{"formula": "amorphous La92B8 oxynitride with 7% N", "xc": "ML-r²SCAN+rVV10", "remark": "a learned potential made the glass", "mass density (ρ) [g cm⁻³]": 6.08}